Machine-learning estimates, not calculations

[ML-estimated r2SCAN] rhombohedral YOF, Sn_i(0): diffusion barrier = 1.49 eV